interface of Zn₀.₄₃₇₅Mg₀.₅₆₂₅S₀.₅₆₂₅Se₀.₄₃₇₅ with In₀.₈₇₅Ga₀.₁₂₅As₀.₁₂₅P₀.₈₇₅, coherently strained to (001)-oriented InP
functional: ML-HSE06+SOC
remark: this method failed a lab check
valence band discontinuity ΔEv (positive if higher in the first layer): -1.11 eV

Cs2HfI4Br2 (C2/m)
functional: ML-r2SCAN+rVV10
hole effective mass mp*: 1.02 mₑ